Estimates for ideal, clean interfaces

1. orthorhombic Hf₃AlN(021)/CaFe2O4-type SrY₂O₄(001) interface: ML-predicted r2SCAN+rVV10 (remark: this method failed a lab check: work of separation) interfacial work of separation 2.13 J m⁻²
2. face-centered cubic Ac(111)/hcp Er(0001) interface: ML-predicted r2SCAN+rVV10 interfacial work of separation 1.87 J m⁻²
3. P6/mmm ScB2(10-11) on P63/mmc Zr(0001): ML-predicted r2SCAN+rVV10 interfacial work of separation 3.74 J m⁻²
4. P4/mmm MnPt(001) on P-6m2 TaN(10-10): ML-predicted r2SCAN+rVV10 interfacial work of separation 3.54 J m⁻²
5. cubic Co₂MnGa(110)/L12 NbRh₃(110) interface: ML-predicted r2SCAN+rVV10 interfacial work of separation 4.49 J m⁻²
6. F-43m BAs(111)B on P-3m1 TiS2(0001): ML-predicted r2SCAN+rVV10 interfacial work of separation 0.86 J m⁻²
7. orthorhombic Ru₂Si(001)/orthorhombic perovskite SrNbO₃(101) interface: ML-predicted r2SCAN+rVV10 interfacial work of separation 2.68 J m⁻²
8. CsCl-type TiRe(110)/CrB-type NiB(010) interface: ML-predicted r2SCAN+rVV10 interfacial work of separation 5.24 J m⁻²
9. cubic ThN(111)/cubic ScPt(111) interface: ML-predicted r2SCAN+rVV10 interfacial work of separation 2.93 J m⁻²
10. I41/a BaMoO4(001) on Pm-3m KMgH3(100): ML-predicted r2SCAN+rVV10 interfacial work of separation 0.52 J m⁻²
11. P42/mnm TiO2(101) on R-3m KSmS2(0001): ML-predicted r2SCAN+rVV10 interfacial work of separation 0.28 J m⁻²
12. tetragonal Ni₃P(110)/zinc-blende AgI(100) interface: ML-predicted r2SCAN+rVV10 (remark: this method failed a lab check: work of separation) interfacial work of separation 0.89 J m⁻²